| Compound | Space group | System | Method | Remark | Result |
|---|---|---|---|---|---|
| In–Si–Zn–O glass (28 at.% In, 7.1 at.% Si, 4.3 at.% Zn and 60.6 at.% O) | - | - | ML-r2SCAN | a learned potential made the glass | low-frequency dielectric constant 14 |
| octalithium plumbate (Li$_8$PbO$_6$) | R$\bar{3}$, #148 | fluorine substitutional on oxygen | ML-r2SCAN with HSE06 band edges | further charges may be stable | (+/0) thermodynamic transition level above the valence band edge 3.3 eV |
| NH$_5$SnPO$_4$F | Pnma, #62 | - | ML-r2SCAN | - | formation energy from the elements -1.5 eV per atom |
| Ga(010) coating on LiF(110) | - | - | ML-r2SCAN+rVV10 with HSE06 band edges | - | n-type SBH 6.0 eV |
| Co$_2$CaAs$_2$(001) | I4/mmm, #139 | - | ML-r2SCAN | - | adsorption energy of NH$_3$ calculated with the r²SCAN functional -0.8 eV |
| Sn$_2$Sb$_2$O$_5$ | Fmmm, #69 | - | ML-r2SCAN, from the Fermi surface | - | mean free-carrier plasma frequency ω$_{pl}$ 2.4 eV |
| HfMgSe$_2$(0001) | P6$_3$/mmc, #194 | - | ML-r2SCAN | - | E$_{vac}$ − E$_F$ 3.5 eV |
| film of FeNi(100) on SrMg$_2$Sb$_2$(10$\bar{1}$1) | - | - | ML-r2SCAN+rVV10 with HSE06 band edges | this method failed a lab check | n-type SBH 0.4 eV |